Estimated by a model fitted to DFT

Cmce P(010) on I41/amd HfSiO4(101) by ML-predicted r²SCAN+rVV10 -> ideal work of separation (W_sep) 0.57 J/m^2
P4/mmm FePd(101) on Pm-3m SrHg(100) by ML-predicted r²SCAN+rVV10 -> ideal work of separation (W_sep) 2.24 J/m^2
I4/mmm WSi2(110) on P6/mmm HfB2(10-11) by ML-predicted r²SCAN+rVV10 -> ideal work of separation (W_sep) 3.92 J/m^2
I4/mcm Ni2B(211) on Pnma Co2Si(100) by ML-predicted r²SCAN+rVV10 -> ideal work of separation (W_sep) 5.21 J/m^2